single-layer WSSe (S side down)/NbSe<sub>2</sub> | ML-r2SCAN+rVV10 with HSE06 band edges (remark: this method failed a lab check) | n-type barrier height: 1.48 eV
single-layer BiOCl/1T-TaSe<sub>2</sub> | ML-r2SCAN+rVV10 with HSE06 band edges (remark: this method failed a lab check) | n-type barrier height: 0.37 eV
monolayer ZrSe3 on Ag(100) | ML-r2SCAN+rVV10 with HSE06 band edges (remark: this method failed a lab check) | n-type barrier height: 0.33 eV
single-layer α-In<sub>2</sub>Se<sub>3</sub> (octahedral In down)/TiC(100) | ML-r2SCAN+rVV10 with HSE06 band edges (remark: this method failed a lab check) | n-type barrier height: -0.37 eV
single-layer MoSi<sub>2</sub>N<sub>4</sub>/RhTe<sub>2</sub> | ML-r2SCAN+rVV10 with HSE06 band edges (remark: this method failed a lab check) | n-type barrier height: 1.43 eV
single-layer GeS/Al(111) | ML-r2SCAN+rVV10 with HSE06 band edges (remark: this method failed a lab check) | n-type barrier height: 0.90 eV
single-layer PtTe<sub>2</sub>/Cu<sub>3</sub>Au(111) | ML-r2SCAN+rVV10 with HSE06 band edges (remark: this method failed a lab check) | n-type barrier height: 0.79 eV
single-layer GaS/1T-TaSe<sub>2</sub> | ML-r2SCAN+rVV10 with HSE06 band edges (remark: this method failed a lab check) | n-type barrier height: 1.41 eV
monolayer PtS2 on Ca2N | ML-r2SCAN+rVV10 with HSE06 band edges (remark: this method failed a lab check) | n-type barrier height: 0.90 eV
single-layer MoSSe (Se side down)/IrO<sub>2</sub>(110) | ML-r2SCAN+rVV10 with HSE06 band edges (remark: this method failed a lab check) | n-type barrier height: 1.71 eV
single-layer WSSe (Se side down)/Zr(0001) | ML-r2SCAN+rVV10 with HSE06 band edges (remark: this method failed a lab check) | n-type barrier height: 0.73 eV
monolayer PtSe2 on VTe2 | ML-r2SCAN+rVV10 with HSE06 band edges (remark: this method failed a lab check) | n-type barrier height: 0.81 eV
single-layer MoTe<sub>2</sub>/Nb(110) | ML-r2SCAN+rVV10 with HSE06 band edges (remark: this method failed a lab check) | n-type barrier height: 0.62 eV
monolayer SnSe2 on NiAl(110) | ML-r2SCAN+rVV10 with HSE06 band edges (remark: this method failed a lab check) | n-type barrier height: 0.36 eV
single-layer GeSe/TiTe<sub>2</sub> | ML-r2SCAN+rVV10 with HSE06 band edges (remark: this method failed a lab check) | n-type barrier height: 1.62 eV
single-layer PtSe<sub>2</sub>/CoSi<sub>2</sub>(111) | ML-r2SCAN+rVV10 with HSE06 band edges (remark: this method failed a lab check) | n-type barrier height: 0.89 eV